Estimates for ideal, clean interfaces

{"compound": "AlF3 (10-14) with a Nb3Se4 (10-10) overlayer", "method": "estimated r2SCAN+rVV10", "remark": "this method failed a lab check: work of separation", "work of separation [J/m2]": 0.8}